Estimates, from a fitted model

Recall: the ML-estimated formation enthalpy of BiS₀.₆₅Te₀.₃₅I is -0.36 eV/atom.